Values estimated by a neural network for possibly hypothetical materials:

| compound | method | remark | reversible work per unit area to separate the interface into two free surfaces [J/m²] |
|---|---|---|---|
| NiAl(110) in contact with C54-structured TiSi₂(111) | ML-r²SCAN+rVV10 | this method failed a lab check | 2.50 |
| Fe(110) in contact with TiSi(001) | ML-r²SCAN+rVV10 | this method failed a lab check | 3.73 |
| Ti(0001) in contact with PbWO₄(001) | ML-r²SCAN+rVV10 | this method failed a lab check | 3.05 |
| TiN(001) on C-ended Ti3AlC(111) (antiperovskite structure) | ML-r²SCAN+rVV10 | this method failed a lab check | 2.69 |
| Au(111) on HfSi2(111) (C49 structure) | ML-r²SCAN+rVV10 | this method failed a lab check | 2.27 |
| La(111) in contact with LaB₆(111) | ML-r²SCAN+rVV10 | this method failed a lab check | 2.08 |
| Cr(110) on Sr-ended SrMoO3(001) (cubic perovskite structure) | ML-r²SCAN+rVV10 | this method failed a lab check | 1.37 |
| Ca(111) in contact with CoSi(001) | ML-r²SCAN+rVV10 | this method failed a lab check | 2.45 |
| Ni(111) in contact with TiSi-terminated Ti₅Si₃(101̄1) | ML-r²SCAN+rVV10 | this method failed a lab check | 4.12 |
| K(110) in contact with YF₃(001) | ML-r²SCAN+rVV10 | this method failed a lab check | 0.53 |
| NiAl(110) in contact with ZrN(110) | ML-r²SCAN+rVV10 | this method failed a lab check | 2.90 |
| Mo(110) in contact with Mg-terminated KMgF₃(001) | ML-r²SCAN+rVV10 | this method failed a lab check | 0.60 |